# ML estimates for real and hypothetical materials (not calculations)

## CsSrUTeWBr15 (space group P-31c, no. 163)
ML-r²SCAN+U+rVV10 results
ΔHf: -1.2 eV/atom

## TaMn7Nb2Si2C (space group P2_1, no. 4)
ML-r2SCAN results
ΔHf: -0.3 eV/atom